Surrogate-model predictions (not first-principles results):

Formula  Space group  Theory  Estimated Eg [eV]
triclinic C₁₁H₁₂ClFSe₂O₂  P1̄  ML-HSE06 hybrid DFT  3.4